Bi2FeSnO6 (space group P21/c), (11-1) surface
functional: ML-r²SCAN+U
ionization potential: 4.43 eV